Output of a DFT surrogate for possibly hypothetical materials (not first-principles results).

ML-r2SCAN+rVV10 gives triclinic AlAsO₂ (P1̄) a predicted E_g of 0.00 eV.

ML-r2SCAN predicts that triclinic OsCaO₅ (P1) has a predicted E_g of 1.42 eV.

ML-r2SCAN predicts that orthorhombic Ga₃RhSc₂ (Pmm2) has a predicted E_g of 0.00 eV.

ML-r2SCAN gives triclinic Cs₂TiSnMo₂O₁₆As₂ (P1̄) a predicted E_g of 3.27 eV.

ML-r2SCAN predicts that cubic MgZn₄Ti (F4̄3m) has a predicted E_g of 0.00 eV.

ML-r2SCAN gives Mn5Pd2 (Immm) a predicted E_g of 0.00 eV.

ML-r2SCAN gives rhombohedral PdZn₃Mg₃O₈ (R3̄m) a predicted E_g of 2.03 eV.

ML-r2SCAN gives trigonal potassium indium tungstate (KInW₂O₈) (P3̄m1) a predicted E_g of 5.22 eV.

ML-r2SCAN predicts that triclinic Ru₂SnGa₄O₁₂ (P1̄) has a predicted E_g of 0.41 eV.

ML-r2SCAN gives orthorhombic PdSn₂La₄Na₂Ba₆ (Pmm2) a predicted E_g of 0.00 eV.

ML-r2SCAN predicts that hexagonal CrTmGe (P6̄) (remark: 4f levels left out) has a predicted E_g of 0.00 eV.

ML-r2SCAN gives monoclinic Ni₆Ge₂SeS (C2/m) a predicted E_g of 0.00 eV.